Estimates for ideal, clean interfaces

| crystal | method | work of separation [J/m²] |
|---|---|---|
| rhombohedral InSe(0001) on a cubic Na₂O(110) substrate | ML-predicted r2SCAN+rVV10 | 0.28 |
| tetragonal Zr₃Te(110) on an orthorhombic ZrGe(110) substrate | ML-predicted r2SCAN+rVV10 | 3.49 |